ML-r2SCAN, of the electrons alone, at long wavelengths gives orthorhombic CaAsN2 [#64] a refractive index n of 2.58. ML-DFT (r2SCAN) predicts that trigonal PbAg2Mg4Y6S16 [#150] has a refractive index n of 2.59. ML-r2SCAN, of the electrons alone, at long wavelengths predicts that trigonal Al3Ba3Ge2AsO14 [#150] has a refractive index n of 1.78. ML-hybrid DFT (HSE06) gives monoclinic SbSe2 [#12] a refractive index n of 3.59. ML-hybrid DFT (HSE06) gives monoclinic RaCu3V2O10H2 [#12] a refractive index n of 1.96. ML-DFT (r2SCAN) predicts that trigonal NbHfBiO6 [#163] has a refractive index n of 2.35. ML-hybrid DFT (HSE06) gives tetragonal AgNaSe [#129] a refractive index n of 2.45. ML-r2SCAN and PBEsol gives orthorhombic AgGd2KS4 [#63] a refractive index n of 2.55. ML-hybrid DFT (HSE06) predicts that orthorhombic Pt2BaSe3 [#58] has a refractive index n of 2.90. ML-r2SCAN+U, of the electrons alone, at long wavelengths gives orthorhombic Mo2S11Sb2 [#62] a refractive index n of 2.69. ML-r2SCAN and r2SCAN+rVV10 predicts that rhombohedral ordered In2SiTe0.5S0.5 [#146] has a refractive index n of 3.35. ML-DFT (r2SCAN) gives rhombohedral TiTaP3O12 [#148] a refractive index n of 1.85. ML-DFT (r2SCAN) gives rhombohedral gallium selenate (Ga2(SeO4)3) [#148] a refractive index n of 1.72. ML-r2SCAN and HSE06 predicts that tetragonal CdSmCaO3Cl [#129] has a refractive index n of 1.89. ML-hybrid DFT (HSE06) gives monoclinic ordered GeSe0.5Te0.5 [#11] a refractive index n of 4.61. ML-hybrid DFT (HSE06) predicts that monoclinic ordered AgBiTe0.5S1.5 [#5] has a refractive index n of 3.49.